Estimates, from a fitted model

# ML-estimated incompressibility [GPa]; ML-estimated melting point [K]; ML-estimated hardness [GPa]
Ta$_2$Cr$_2$Ge$_4$H$_2$O$_{17}$ | 140 1543 9
SmYbO$_3$ | 153 2603 9
K$_4$Mn$_2$O$_5$ | 52 1254 3.1
Fe$_3$W$_3$O | 295 1868 13
AlGe2HO6 | 72 1299 9
NdNi6O9 | 180 1663 10
RbGe6 | 53 800 3.4
SrCdAsF | 58 1426 3.0
TbAsO | 99 1888 5.4
FeBiSe | 63 1130 2.7
LiSeBrCl$_4$ | 11.9 424 0.75
YNi$_2$C$_2$ | 168 1836 7.4
Fe$_{0.94}$B$_{1.06}$O$_3$ | 182 1452 10
ErO2Tl | 91 1695 3.7
SnF$_{1.96}$H$_{0.04}$ | 13.7 473 1.5
BaSn$_{0.82}$Zr$_{0.18}$O$_3$ | 164 2095 9